SrZnF4 in Cmc2_1, native F interstitial; ML-r2SCAN with HSE06 band edges (remark: further charges may be stable); transition level above valence band (+1/0) 0.58 eV
SrMg2Sb2 in P-3m1, Te-for-Sb substitution; ML-DFT-HSE06 (remark: further charges may be stable); transition level above valence band (+1/0) 1.47 eV
Ag3NbS4 in P-43m, Be interstitial; ML-DD-RSH-CAM (remark: further charges may be stable); transition level above valence band (+1/0) 1.97 eV
SrBr2 (strontium dibromide) in Fm-3m, native Br interstitial; ML-DFT-HSE06 (remark: further charges may be stable); transition level above valence band (+1/0) 1.65 eV
BaBi2B4O10 in P21/c, La on Bi's site; ML-r2SCAN with HSE06 band edges (remark: further charges may be stable); transition level above valence band (+1/0) 0.76 eV
Be3TeSe2 in I4/mcm, Sb-for-Te substitution; ML-DFT-HSE06 (remark: further charges may be stable); transition level above valence band (+1/0) 0.27 eV
Si3N4 (trisilicon tetranitride) in P31c, Ge-for-N substitution; ML-DFT-HSE06 (remark: further charges may be stable); transition level above valence band (+1/0) 3.03 eV
Ca3CuO4 in P-43m, Li-for-Ca substitution; ML-DFT-HSE06 (remark: further charges may be stable); transition level above valence band (+1/0) 0.41 eV
Zn2Ti3O8 in P4332, Dy on Zn's site; ML-DFT-HSE06 (remark: further charges may be stable; 4f levels left out); transition level above valence band (+1/0) 4.19 eV
ordered GaSb0.75P0.25 in P-43m, P-on-Ga antisite defect; ML-DD-RSH-CAM (remark: further charges may be stable); transition level above valence band (+1/0) 0.48 eV
Ca8Bi4H2O in I4/mmm, vacancy on the O sublattice; ML-r2SCAN with HSE06 band edges (remark: further charges may be stable); transition level above valence band (+1/0) 0.76 eV
C14H13Si5O5 in P-1, H vacancy; ML-r2SCAN+rVV10 with HSE06 band edges (remark: further charges may be stable); transition level above valence band (+1/0) 0.97 eV
NaAgFe2S4 in P2_1, native Na interstitial; ML-r2SCAN with HSE06 band edges (remark: further charges may be stable); transition level above valence band (+1/0) 1.86 eV
Zn3InGaO6 in R3m, Li interstitial; ML-DFT-HSE06 (remark: further charges may be stable); transition level above valence band (+1/0) 2.81 eV
CaO (calcia) in Fm-3m, Dy-for-Ca substitution; ML-DFT-HSE06 (remark: further charges may be stable; 4f levels left out); transition level above valence band (+1/0) 5.38 eV
NbRuSb in F-43m, interstitial H; ML-DD-RSH-CAM (remark: further charges may be stable); transition level above valence band (+1/0) 0.91 eV